Within ML-DFT-r2SCAN, K2Fe3Ge (P63/mmc) is found to have an absorption cross section per particle volume (C_abs/V) for a small sphere immersed in water, 700 to 1350 nm of 7.27 μm²/μm³.
V2Ni2Rh (P4/mbm) was studied in ML-DFT-r2SCAN, where its absorption cross section per particle volume (C_abs/V) for a small sphere immersed in water, 700 to 1350 nm equals 2.85 μm²/μm³.
Within ML-DFT-r2SCAN, LiMnIn4S8 (Cm) is found to have an absorption cross section per particle volume (C_abs/V) for a small sphere immersed in water, 700 to 1350 nm of 2.55 μm²/μm³.
Within ML-DFT-r2SCAN, orthorhombic thorium ruthenium germanide (ThRuGe) (Pnma) is found to have an absorption cross section per particle volume (C_abs/V) for a small sphere immersed in water, 700 to 1350 nm of 4.66 μm²/μm³.
tetragonal calcium rhodium platinum germanide (Ca₂RhPt₃Ge₄) (P4̄m2) was studied in ML-DFT-r2SCAN, where its absorption cross section per particle volume (C_abs/V) for a small sphere immersed in water, 700 to 1350 nm equals 4.66 μm²/μm³.
Within ML-DFT-r2SCAN, trigonal intermetallic Y₂Pd₆Hf (P3̄m1) is found to have an absorption cross section per particle volume (C_abs/V) for a small sphere immersed in water, 700 to 1350 nm of 6.38 μm²/μm³.
orthorhombic intermetallic Ti₅TaCo₆ (Pccm) was studied in ML-DFT-r2SCAN, where its absorption cross section per particle volume (C_abs/V) for a small sphere immersed in water, 700 to 1350 nm equals 6.04 μm²/μm³.
Within ML-DFT-r2SCAN, rhombohedral intermetallic La₂Co₁₇ (R3̄m) is found to have an absorption cross section per particle volume (C_abs/V) for a small sphere immersed in water, 700 to 1350 nm of 4.23 μm²/μm³.
Within ML-DFT-r2SCAN, Pd6WIn5 (Amm2) is found to have an absorption cross section per particle volume (C_abs/V) for a small sphere immersed in water, 700 to 1350 nm of 4.69 μm²/μm³.
monoclinic strontium calcium antimonide (SrCa₅Sb₆) (P2/m) was studied in ML-DFT-r2SCAN, where its absorption cross section per particle volume (C_abs/V) for a small sphere immersed in water, 700 to 1350 nm equals 5.10 μm²/μm³.
orthorhombic intermetallic MgPd₂In₃ (Cmcm) was studied in ML-DFT-r2SCAN, where its absorption cross section per particle volume (C_abs/V) for a small sphere immersed in water, 700 to 1350 nm equals 4.10 μm²/μm³.
Within ML-DFT-r2SCAN, ScHf3Al8 (R3m) is found to have an absorption cross section per particle volume (C_abs/V) for a small sphere immersed in water, 700 to 1350 nm of 3.25 μm²/μm³.